Estimates for ideal, clean interfaces

- tetragonal WB(001) grown on cubic NaH(100): surrogate r2SCAN+rVV10 (remark: this method failed a lab check: work of separation) work of separation (WoS) 1.22 J/m^2
- hexagonal C(0001) grown on orthorhombic Ba2ZnAs2(010): surrogate r2SCAN+rVV10 (remark: this method failed a lab check: work of separation) work of separation (WoS) 0.37 J/m^2
- monoclinic TaSb2(001) grown on monoclinic HgCdO2(11-1): surrogate r2SCAN+rVV10 (remark: this method failed a lab check: work of separation) work of separation (WoS) 2.77 J/m^2
- trigonal HfTe2(0001) grown on hexagonal Re(0001): surrogate r2SCAN+rVV10 work of separation (WoS) 1.25 J/m^2
- orthorhombic Ag2BaSnSe4(010) grown on orthorhombic Ag2BaSnS4(010): surrogate r2SCAN+rVV10 work of separation (WoS) 0.85 J/m^2
- cubic BaSnO3(110) grown on orthorhombic Sr2PdO3(001): surrogate r2SCAN+rVV10 work of separation (WoS) 0.92 J/m^2
- orthorhombic Ir3Si4(100) grown on hexagonal Tm(0001): surrogate r2SCAN+rVV10 work of separation (WoS) 3.93 J/m^2
- orthorhombic FeAl3Si2(001) grown on tetragonal LaOCl(001): surrogate r2SCAN+rVV10 (remark: this method failed a lab check: work of separation) work of separation (WoS) 0.35 J/m^2
- tetragonal Hf2Ge(101) grown on hexagonal Nb3S4(11-20): surrogate r2SCAN+rVV10 work of separation (WoS) 1.85 J/m^2
- orthorhombic InS(100) grown on cubic InSb(110): surrogate r2SCAN+rVV10 work of separation (WoS) 0.25 J/m^2
- cubic ScRh3(100) grown on tetragonal Mn2Au(001): surrogate r2SCAN+rVV10 work of separation (WoS) 4.2 J/m^2
- monoclinic MgGeO3(110) grown on tetragonal Sm2O2Te(103): surrogate r2SCAN+rVV10 work of separation (WoS) 1.1 J/m^2
- cubic Nb3Sn(111) grown on cubic YH2(111): surrogate r2SCAN+rVV10 work of separation (WoS) 2.13 J/m^2
- Pm-3m TiRe(110) on Pm-3m Ni3Si(111): surrogate r2SCAN+rVV10 work of separation (WoS) 5.19 J/m^2
- tetragonal Mo5Ge3(100) grown on tetragonal Ca4Bi2O(001): surrogate r2SCAN+rVV10 (remark: this method failed a lab check: work of separation) work of separation (WoS) 1.32 J/m^2
- Pt3Sn(111) on MoN(10−11): surrogate r2SCAN+rVV10 (remark: this method has passed no lab check, and failed one on pairs that react) interfacial cleavage energy 2.74 J/m^2